Estimates, from a fitted model

Columns: ML-estimated Debye temperature Θ_D [K]; ML-estimated fusion temperature [kelvins]; ML-estimated thermal conductivity [W/(m K)]
CeZn0.6Ge1.4Sb0.6: 254 1388 3.26
NaBa4La8Fe2O18Cl3: 325 1880 1.76
Pt0.87Te2Au0.13: 198 1247 6.6
Si4Pt7As6: 269 1344 9.9
LaVAl3: 388 1595 3.95
Fe0.55Rh1.45: 436 1785 45.7
NdRhP: 275 1902 7.6
Gd3Ru: 174 1220 4.04
CePt3B0.35Ge0.65: 221 1635 9.5
Ce2Re3Sn5: 228 1679 2.28
RuAsTe: 384 1484 9.2
ScGa2Mo2N: 402 1643 10.1
Yb2Fe3Si5: 395 1585 3.73
Yb0.7Ca0.3Pd2Al3: 343 1542 25.2
Eu3Ga4Ge4: 254 1119 8.8
Be0.2Ba0.8LaTlTe2Se: 153 1322 0.52
BiTeAs: 173 758 0.84
Bi1.7Sb0.3Pt: 199 1064 5.6
Bi0.94Pt0.06 (space group No. 166): 118 562 4.33
Ba0.765La0.085Ir4As12 (space group Im-3): 307 1646 4.62
In0.91Sn0.09: 117 411 35.8
LaTePIr: 232 1819 3.26
MnAlFeIr: 356 1828 9.7
Mn2YbNbO6: 435 1933 2.57
LaAl2Pd5: 314 1630 31.3
YIn7Pt2: 202 1171 28.0
HgS2: 187 818 1.50
ScCr(BO3)2: 755 1931 13.0
B2NiRh2: 440 1494 18.6
SiTe5: 144 682 2.53
ZrRhIn: 262 1728 9.3
LiAl0.04Zn0.96 (space group No. 227): 330 767 54